{"formula": "As2CuRb5", "sg": "P1", "xc": "ML-DD-r²SCANH with spin-orbit coupling", "E_g^dir − E_g (DD-r2SCANH) [eV]": 0.12}
{"formula": "HfO6Th2", "sg": "Pbcn", "xc": "ML-DD-r²SCANH with spin-orbit coupling", "E_g^dir − E_g (DD-r2SCANH) [eV]": 0.04}
{"formula": "orthorhombic calcium tin oxide", "xc": "ML-DD-r²SCANH with spin-orbit coupling", "E_g^dir − E_g (DD-r2SCANH) [eV]": 0.05}
{"formula": "B16Te17", "sg": "P1", "xc": "ML-DD-r²SCANH with spin-orbit coupling", "E_g^dir − E_g (DD-r2SCANH) [eV]": 0.24}
{"formula": "Hg3Mg8S4Se8Zn", "sg": "Cc", "xc": "ML-DD-r²SCANH with spin-orbit coupling", "E_g^dir − E_g (DD-r2SCANH) [eV]": 0.00}
{"formula": "MgSe3Sr2", "sg": "Imm2", "xc": "ML-DD-r²SCANH with spin-orbit coupling", "E_g^dir − E_g (DD-r2SCANH) [eV]": 0.05}
{"formula": "barium digermanate (BaGe2O5)", "sg": "P-1", "xc": "ML-DD-r²SCANH with spin-orbit coupling", "E_g^dir − E_g (DD-r2SCANH) [eV]": 0.04}
{"formula": "LaO9Sb3Sr3", "sg": "R3", "xc": "ML-DD-r²SCANH with spin-orbit coupling", "E_g^dir − E_g (DD-r2SCANH) [eV]": 0.09}
{"formula": "CaSi2O5", "sg": "P-1", "xc": "ML-DD-r²SCANH with spin-orbit coupling", "E_g^dir − E_g (DD-r2SCANH) [eV]": 0.04}
{"formula": "RbKAl6As6", "sg": "Pm", "xc": "ML-DD-r²SCANH with spin-orbit coupling", "E_g^dir − E_g (DD-r2SCANH) [eV]": 0.06}
{"formula": "AsSc3Se6", "sg": "C222_1", "xc": "ML-DD-r²SCANH with spin-orbit coupling", "E_g^dir − E_g (DD-r2SCANH) [eV]": 0.24}
{"formula": "sodium bromide (NaBr)", "sg": "P6_3mc", "xc": "ML-DD-r²SCANH with spin-orbit coupling", "E_g^dir − E_g (DD-r2SCANH) [eV]": 0.00}
{"formula": "ordered Ba0.5Sr0.5Y2O4", "sg": "Pmc2_1", "xc": "ML-DD-r²SCANH with spin-orbit coupling", "E_g^dir − E_g (DD-r2SCANH) [eV]": 0.00}
{"formula": "potassium hexafluorotantalate (KTaF6)", "sg": "R-3", "xc": "ML-DD-r²SCANH with spin-orbit coupling", "E_g^dir − E_g (DD-r2SCANH) [eV]": 0.01}
{"formula": "BCsN2Na2", "sg": "I4/mmm", "xc": "ML-DD-r²SCANH", "E_g^dir − E_g (DD-r2SCANH) [eV]": 0.29}
{"formula": "Rb2MgS2", "sg": "Ibam", "xc": "ML-DD-r²SCANH with spin-orbit coupling", "E_g^dir − E_g (DD-r2SCANH) [eV]": 0.04}